Rough figures, taken from calculations and perturbed at random

Within approximate HSE06 hybrid DFT, Ni interstitial migration in hexagonal MoS2 (molybdenum disulphide) (#194) (bulk 2H, charge state 0) is found to have a 2D migration barrier in the (0 0 1) plane of 1.37 eV.
Within approximate r2SCAN meta-GGA, Ag interstitial migration in rhombohedral YOF (yttrium oxyfluoride) (#166) (rhombohedral, charge state +1) is found to have an energy barrier for three-dimensional migration of 2.94 eV.
Ti migration by the interstitial mechanism in Y2O3 (Ia-3) (bixbyite, charge +4) was studied in approximate r2SCAN meta-GGA (remark: r2SCAN's barrier changed by -0.51 eV from the smaller supercell to the larger, so it may not be converged in the cell's size), where its energy barrier for three-dimensional migration equals 1.7 eV.
Within approximate r2SCAN meta-GGA, Mg interstitial migration in orthorhombic YF3 (yttrium trifluoride) (#62) (orthorhombic, charge state +2) is found to have a migration barrier along [0 1 0] of 1.62 eV.
Within approximate HSE06 hybrid DFT, vacancy-assisted diffusion of substitutional Bi on C sites in cubic C (carbon) (#227) (diamond-cubic, charge state -1) (remark: r2SCAN's barrier changed by -0.99 eV from the smaller supercell to the larger, so it may not be converged in the cell's size) is found to have an energy barrier for three-dimensional migration of 10.66 eV.
Within approximate HSE06 hybrid DFT, vacancy-assisted diffusion of substitutional Se on As sites in cubic GaAs (gallium(III) arsenide) (#216) (zinc-blende, charge state -2) is found to have an energy barrier for three-dimensional migration of 2.59 eV.
O migration by the interstitial mechanism in GaSb (F-43m) (zinc-blende, charge 0) was studied in approximate r2SCAN meta-GGA, where its energy barrier for three-dimensional migration equals 1.25 eV.
Within approximate r2SCAN meta-GGA, vacancy-assisted diffusion of substitutional Al on Cd sites in cubic CdTe (cadmium telluride) (#216) (zinc-blende, charge state -1) is found to have an energy barrier for three-dimensional migration of 1.74 eV.
Na interstitial migration in tetragonal GeO2 (germania) (#136) (rutile, charge state +1) was studied in approximate r2SCAN meta-GGA, where its migration barrier along [0 0 1] equals 0.13 eV.
Within approximate HSE06 hybrid DFT, Pd interstitial migration in hexagonal ZnO (zinc(II) oxide) (#186) (wurtzite, charge state +1, unpaired electrons: 1) is found to have a 2D migration barrier in the (0 0 1) plane of 0.48 eV.
Within approximate r2SCAN meta-GGA, Ar interstitial migration in hexagonal BeO (beryllia) (#186) (wurtzite, charge state 0) is found to have an energy barrier for three-dimensional migration of 0.86 eV.
Vacancy-assisted diffusion of substitutional S on O sites in cubic MgO (magnesia) (#225) (rock-salt, charge state 0) was studied in approximate r2SCAN meta-GGA, where its energy barrier for three-dimensional migration equals 5.38 eV.
Within approximate r2SCAN meta-GGA, H interstitial migration in hexagonal WS2 (tungsten disulphide) (#194) (bulk 2H, charge state -1) (remark: r2SCAN's barrier changed by -0.10 eV from the smaller supercell to the larger, so it may not be converged in the cell's size) is found to have a 2D migration barrier in the (0 0 1) plane of 0.68 eV.
Within approximate r2SCAN meta-GGA, Ru interstitial migration in hexagonal SiC (silicon carbide) (#186) (4H, charge state 0) is found to have a 2D migration barrier in the (0 0 1) plane of 1.6 eV.
Within approximate r2SCAN meta-GGA, Pt interstitial migration in monoclinic Ga2O3 (gallium(III) oxide) (#12) (β-phase, charge state 0) is found to have a migration barrier along [0 1 0] of 0.95 eV.
Vacancy-assisted diffusion of substitutional Zr on Al sites in rhombohedral Al2O3 (aluminum oxide) (#167) (corundum, charge state -2) was studied in approximate HSE06 hybrid DFT, where its energy barrier for three-dimensional migration equals 2.51 eV.
Within approximate HSE06 hybrid DFT, H migration by the interstitial mechanism in ZrSiO4 (I41/amd) (zircon-type, charge -1) is found to have an energy barrier for three-dimensional migration of 0.44 eV.
Vacancy-assisted diffusion of substitutional Ag on Ir sites in cubic Ir (iridium) (#225) (fcc) was studied in approximate r2SCAN meta-GGA, where its energy barrier for three-dimensional migration equals 2.93 eV.
Within approximate r2SCAN meta-GGA, S interstitial migration in monoclinic ZrO2 (zirconium dioxide) (#14) (monoclinic, charge state -2) (remark: r2SCAN's barrier changed by +0.90 eV from the smaller supercell to the larger, so it may not be converged in the cell's size; The r2SCAN search in 240 sites also met a path whose top is at only about 1.1 eV) is found to have a 2D migration barrier in the (1 0 0) plane of 2.09 eV.
Vacancy-assisted diffusion of substitutional In on Zn sites in cubic ZnSe (zinc(II) selenide) (#216) (zinc-blende, charge state -1) was studied in approximate HSE06 hybrid DFT, where its energy barrier for three-dimensional migration equals 1.11 eV.
Vacancy-assisted diffusion of substitutional In on Ta sites in cubic Ta (tantalum metal) (#229) (bcc) was studied in approximate r2SCAN meta-GGA, where its energy barrier for three-dimensional migration equals 0.93 eV.
Co interstitial migration in monoclinic ordered Hf0.5Zr0.5O2 (#7) (ordered ferroelectric, charge state +3) was studied in approximate HSE06 hybrid DFT (remark: At the highest saddle the closed shell isn't the lowest electronic state; If the spin changes on the way, to 2 unpaired electrons, the barrier in r2SCAN in the smaller cell could be as low as 3.18 eV; If the spin changes on the way, to 4 unpaired electrons, the barrier in r2SCAN could be as low as 2.86 eV; If the spin changes on the way, to 4 unpaired electrons, the barrier in HSE06 could be as low as 2.88 eV), where its migration barrier along [1 0 0] equals 3.37 eV.
O interstitial migration in cubic TiC (titanium monocarbide) (#225) (rock-salt) was studied in approximate r2SCAN meta-GGA, where its energy barrier for three-dimensional migration equals 4.58 eV.
Li interstitial migration in orthorhombic HfO2 (hafnia) (#29) (polar orthorhombic, charge state +1) was studied in approximate r2SCAN meta-GGA, where its migration barrier along [0 0 1] equals 1.35 eV.
Zr migration by the interstitial mechanism in LiTaO3 (R3c) (rhombohedral, charge +4) was studied in approximate HSE06 hybrid DFT (remark: The r2SCAN search in the smaller supercell gave a path whose top lies 0.2 eV above this path's highest saddle in that same cell; In r2SCAN the search met a form with two or more host atoms on other elements' sites, 1.7 eV under the path's top), where its energy barrier for three-dimensional migration equals 4.49 eV.
Ca interstitial migration in cubic ZnTe (zinc telluride) (#216) (zinc-blende, charge state +2) was studied in approximate HSE06 hybrid DFT, where its energy barrier for three-dimensional migration equals 0.97 eV.
Within approximate r2SCAN meta-GGA, Au interstitial migration in cubic Cu2O (copper(I) oxide) (#224) (cuprite, charge state -1) (remark: The lowest form's or the saddle's largest moves, in the smaller cell and then in HSE06, add up to over 0.8 Å, so HSE06's value is less sure) is found to have an energy barrier for three-dimensional migration of 0.96 eV.
Within approximate HSE06 hybrid DFT, S migration by the vacancy mechanism in BN (F-43m) (zinc-blende, on N's site, paired with a vacancy of N, charge +2) is found to have an energy barrier for three-dimensional migration of 6.93 eV.
Vacancy-assisted diffusion of substitutional Zn on Ni sites in orthorhombic NiSi (nickel monosilicide) (#62) (orthorhombic) was studied in approximate r2SCAN meta-GGA, where its migration barrier along [0 1 0] equals 2.43 eV.
Within approximate r2SCAN meta-GGA, Ta migration by the interstitial mechanism in SnO2 (P42/mnm) (rutile, charge +3) (remark: At the lowest form or the saddle a carrier is only weakly bound, and spreads over much of the supercell) is found to have a 2D migration barrier in the (0 0 1) plane of 1.6 eV.
Within approximate r2SCAN meta-GGA, H migration by the interstitial mechanism in SiO2 (P3221) (α-quartz, charge +1) is found to have a migration barrier along [0 0 1] of 0.66 eV.
Within approximate r2SCAN meta-GGA, Cu interstitial migration in hexagonal WSe2 (tungsten diselenide) (#194) (bulk 2H, charge state +1) is found to have a 2D migration barrier in the (0 0 1) plane of 0.74 eV.